These calculated values have been blurred a little, so none is exact

With approximate r2SCAN, we obtain for mobile interstitial H carrying total charge +1 in monoclinic HfO2 an activation energy for migration (within the (1 0 0) plane) of 0.8 eV.